ML estimates for real and hypothetical materials

Formula & Method & Remark & Electron injection barrier [eV] \\
\hline
HfRu(110)/La2Si2O7(011) interface & ML-r2SCAN+rVV10 with HSE06 band edges & this method failed a lab check & 2.72 \\